Properties predicted by machine learning for possibly hypothetical materials (not calculations):

crystal  symmetry  theory  reflectance dip wavelength [nm]
NiSe6Cu  P3m1  ML-r2SCAN  568
YSc2Rh  Immm  ML-r2SCAN  424